Surrogate-model predictions for possibly hypothetical materials (not first-principles results).

NaN2F2 (space group C2/m) / ML-r2SCAN+rVV10 / volume 14.2 Å³/atom
Rb2Pb2Se3 (space group C2/c) / ML-DFT-r2SCAN / volume 36.7 Å³/atom
Y4MgZn2Si (space group R-3m) / ML-DFT-r2SCAN / volume 23.6 Å³/atom
Cs3Y15In6N14 (space group C2/c) / ML-DFT-PBEsol / volume 19.8 Å³/atom